# Approximate values from a learned model

trigonal Mo₂TeOAs₂ in P3m1; ML-r2SCAN+rVV10; ε″ (interband, 5 eV): 11.1
cubic V₆ReGa in F4₁32; ML-r2SCAN; ε″ (interband, 5 eV): 11.2
YPd7 in Fm-3m; ML-r2SCAN; ε″ (interband, 5 eV): 7.64
tetragonal Ca₃Pt₂Zn in P4/mmm; ML-r2SCAN; ε″ (interband, 5 eV): 4.78
orthorhombic CaZn₄In in Pmma; ML-r2SCAN; ε″ (interband, 5 eV): 3.27
hexagonal Ca₂LaNi₆Co₉ in P6/mmm; ML-r2SCAN; ε″ (interband, 5 eV): 5.62
Y7Zn7Si15Ni12 in R3; ML-r2SCAN; ε″ (interband, 5 eV): 10.2
AmMnO3 in Pnma; ML-r2SCAN+U; ε″ (interband, 5 eV): 3.57
cubic SrYSi₂Sn₂ in Fm-3m; ML-r2SCAN; ε″ (interband, 5 eV): 7.27
trigonal CaMgAlGaB₄ in P3m1; ML-r2SCAN; ε″ (interband, 5 eV): 7.20
orthorhombic Zr₆Ta₃Co₁₂Ir₂Rh₃ in Amm2; ML-r2SCAN; ε″ (interband, 5 eV): 11.7
orthorhombic SmAu₇Zn₅ in Imm2; ML-r2SCAN; ε″ (interband, 5 eV): 5.57
Cu3Ga2Al in P4/mmm; ML-r2SCAN; ε″ (interband, 5 eV): 5.91
monoclinic Cu₃Ga₂Bi₂ in C2/m; ML-r2SCAN; ε″ (interband, 5 eV): 6.33
orthorhombic Mg₃Ga₂In in Cmmm; ML-r2SCAN; ε″ (interband, 5 eV): 1.67
La2MgNiSb4C2 in P-42m; ML-r2SCAN; ε″ (interband, 5 eV): 8.8
Y4Tc3HF10 in Fd-3m; ML-r2SCAN; ε″ (interband, 5 eV): 1.44
hexagonal Pd₂V₃In in P6/mmm; ML-r2SCAN; ε″ (interband, 5 eV): 8.37
orthorhombic Ca₂Zn₃Ga₅ in Ibam; ML-r2SCAN; ε″ (interband, 5 eV): 5.44
Ti3Cu2In in P4/mmm; ML-r2SCAN; ε″ (interband, 5 eV): 10.0
tetragonal Ba₅Ru₂In in I4/mcm; ML-r2SCAN; ε″ (interband, 5 eV): 3.40
orthorhombic La₆RhPt₅ in Pmma; ML-r2SCAN; ε″ (interband, 5 eV): 10.2
tetragonal Y₂TeSi₂ in P4/mbm; ML-r2SCAN; ε″ (interband, 5 eV): 9.3
orthorhombic Ru₂RhSi in Cmm2; ML-r2SCAN; ε″ (interband, 5 eV): 9.2
tetragonal TlFeSb₂Te₂ in I4/mmm; ML-r2SCAN+rVV10; ε″ (interband, 5 eV): 7.15
tetragonal V₂Cu₂Pd in P4/mbm; ML-r2SCAN; ε″ (interband, 5 eV): 7.65
monoclinic Ba₂Ni₂Ga in C2/c; ML-r2SCAN; ε″ (interband, 5 eV): 4.05
cubic Sr₄Ir₃Sn in Fd-3m; ML-r2SCAN; ε″ (interband, 5 eV): 4.93
orthorhombic HfTaNb₃ in Cmcm; ML-r2SCAN; ε″ (interband, 5 eV): 17.2
orthorhombic ordered TeNb₀.₅Ta₀.₅ in Cmcm; ML-r2SCAN; ε″ (interband, 5 eV): 12.4
orthorhombic Sc₄SeS₂ in Cmmm; ML-r2SCAN; ε″ (interband, 5 eV): 5.17
trigonal Y₈C₃OS₄ in P-3m1; ML-r2SCAN; ε″ (interband, 5 eV): 5.43